Surrogate-model predictions

At the ML-r²SCAN+rVV10 level, Fd-3m Ge(100) on P-4m2 InGaSb2(001) [zincblende (100)] shows a work of separation (WoS) of 1.35 J/m².

At the ML-r²SCAN+rVV10 level, a film of P4/mmm NbRu(101) on Pm3̄m NdCd(110) shows a work of separation (WoS) of 2.98 J/m².

According to ML-r²SCAN+rVV10, a film of F4̄3m LuNiSb(100) on R3̄m Ca₂AsI(101̄4) has a work of separation (WoS) of 1.52 J/m².

At the ML-r²SCAN+rVV10 level, a film of Fm3̄m Pt(110) on Pm3̄m ThRh₃(100) shows a work of separation (WoS) of 4.7 J/m².